# Machine-learning estimates for possibly hypothetical materials (not first-principles results)

| Compound | Symmetry | System | Method | Remark | Result |
|---|---|---|---|---|---|
| PdIr$_3$Se$_{16}$S$_8$Br$_8$ | P$\bar{1}$, triclinic | - | ML-DD-r2SCANH with spin-orbit coupling | - | estimated band-gap energy 1.24 eV |
| Ge$_{27}$P$_{40}$Te$_{33}$ glass (at.%) | - | - | ML-r2SCAN with HSE06's shift | a learned potential made the glass; this method failed a lab check | estimated optical band gap (Tauc) 0.44 eV |
| Ta6NbMoS16 | R3m | - | ML-hybrid DFT (HSE06) | - | estimated band-gap energy 0.00 eV |
| SrSnP$_2$O$_8$ | C2/c, monoclinic | H interstitial, Δμ at the growth limit of lowest defect ΔH$_f$ | ML-r2SCAN with HSE06 band edges | further charges may be stable | defect formation enthalpy with the Fermi energy at midgap 0.65 eV |